Surrogate-model predictions

crystal & symmetry & system & method & remark & (4-/5-) level relative to the valence band maximum [eV] \\
\hline
monoclinic HfO2 & P21/c & K on Hf's site next to Mg on Hf's site & estimated DFT-HSE06 & shallow levels aren't counted & 2.79 \\